These calculated values have been blurred a little, so none is exact

compound	symmetry	case	theory	remark	result
β-Ga2O3	-	complex of Hf at a Ga site and Zn replacing a Ga atom	approximate HSE06	-	binding energy (positive if they attract) (Hf_Ga(+1) + Zn_Ga(-1) → Hf_Ga–Zn_Ga(0)) 0.43 eV
polar orthorhombic HfO2	-	nearest-neighbor pair of Ti on the Hf site and Sc at a Hf site	approximate HSE06	the host may rearrange around Sc_Hf–Ti_Hf(+2); the host may rearrange around Sc_Hf(+1)	association energy for Sc_Hf(+1) + Ti_Hf(+1) → Sc_Hf–Ti_Hf(+2) -0.11 eV
monoclinic ZrO2	-	complex of the F_O substitutional defect and Ti at a site normally held by Zr at nearest-neighbour separation	approximate HSE06	the host may rearrange around Ti_Zr(+2)	Fermi-level-dependent binding energy at the host's own trapped hole's level -0.43 eV
wurtzite AlN	P63mc	complex of a vacancy left by a missing Al atom and Hf substituting for Al at nearest-neighbour separation	approximate HSE06	v_Al can rearrange into a lower defect	defect-pair binding energy for Hf_Al(+1) + v_Al(0) → Hf_Al–v_Al(+1) 0.04 eV
4H-SiC	-	complex of F on the C site and Ge replacing a Si atom	approximate HSE06	-	binding energy of the +3 complex 0.1 eV
silicon	-	first-neighbour pair formed by the Zn-on-Si substitution and an extra F atom between lattice sites	approximate HSE06	-	binding energy of the pair in charge state +1 1.04 eV
θ-Al2O3	-	single Al vacancy next to substitutional F on the O site	approximate HSE06	v_Al(-3) may not be converged	binding energy (positive if they attract) (F_O(+1) + v_Al(-3) → F_O–v_Al(-2)) 2.73 eV